Wherever a method is named below, the value is a machine-learned estimate of what it would give, not a calculation or measurement. Some random noise has been added.

The ML-estimated r2SCAN meta-GGA result for the interfacial segregation energy of an interface between Au and Si(110) containing one vanadium atom in an interstitial position (remark: an idealized interface) is -1.73 eV.
In the ML-estimated HSE06 hybrid DFT description of a nearest-neighbor Ge(Mg)–V(O) pair in rock-salt MgO, the binding energy of the complex for neutral defects (positive = bound) is 1.83 eV.
When the defect in Si (silicon) made by adding the vanadium interstitial to a cluster of three P substituted next to a vacancy is treated with ML-estimated HSE06 hybrid DFT, the interstitial trapping energy (energy before capture minus energy after, neutral charge states throughout) is 3.05 eV.
The table lists the ML-estimated r2SCAN meta-GGA relaxed separation work (lower of the values for leaving the impurity on the film or on the substrate) for the Tl(0001)/OsB2(110) stack with an amount of N equivalent to 1.33 ML between the layers (remark: not checked against measurements) as 0.3 J/m².
The ML-estimated r2SCAN meta-GGA segregation energy (negative when the best interface site is more stable than a site inside the semiconductor) for one Mn atom in an interstitial position sitting between the Sr film and the Si(111) surface (remark: an idealized interface) is -0.8 eV.
For the dopant segregation energy of substitutional Sb at the buried interface of a-Al2O3-covered Si(100) (remark: an idealized interface; a learned potential made the glass), ML-estimated r2SCAN meta-GGA yields -0.44 eV.
Estimated complex binding energy (neutral pair from neutral constituents, positive means attraction) for P on Zn's site next to interstitial Ni in wurtzite ZnO (P63mc) (ML-estimated HSE06 hybrid DFT): about 1.4 eV.
The E_bind for neutral defects (energy cost of separating the pair) obtained with ML-estimated HSE06 hybrid DFT for a Zn interstitial defect complexed with an Al interstitial defect in hexagonal BN is about 2.93 eV.
Entry for the bromine-chlorine pair (Br<sub>O</sub>–Cl<sub>O</sub>) in theta-aluminium oxide: ML-estimated HSE06 hybrid DFT E<sub>b</sub> for neutral defects (positive if bound) = -1.58 eV.
Question: For a layer of Mo(110) on a substrate of rutile-structured SiO2(100) with N impurities at 9.0e14 cm⁻² sandwiched between them (remark: this method failed a lab check: a work of adhesion's change between two substrates), what is the relaxed adhesion energy (work per area to split the interface, minimized over which surface keeps the impurity) in ML-estimated r2SCAN+rVV10? Answer: about 0.8 J/m².
With exchange and correlation described by ML-estimated HSE06 hybrid DFT, the interstitial binding energy (relative to the existing neutral cluster and a distant neutral interstitial, positive if bound) for a dopant-vacancy complex of composition AlV in diamond cubic elemental silicon after capturing the S_i defect is 5.5 eV.
Within the ML-estimated HSE06 hybrid DFT approximation, the pairing energy (positive if bound) for neutral pair from neutral constituents for the Pd–Ni complex (Pd_Ge–Ni_i) in germanium takes the value 1.43 eV.
According to ML-estimated HSE06 hybrid DFT, the binding energy (positive if they attract) (between neutral defects) for the ruthenium-indium pair (Ru_Si–In_Si) in zinc-blende SiGe (ordered alloy structure) equals 0.40 eV.
Result for an overlayer of CoAl(110) on Co-ended CoSi(111) with 0.54 ML of Al at the buried interface (remark: this method has passed no lab check, and failed one on pairs that react), ML-estimated r2SCAN+rVV10 level, relaxed adhesion energy (work per area to split the interface, minimized over which surface keeps the impurity): about 3.13 J/m².
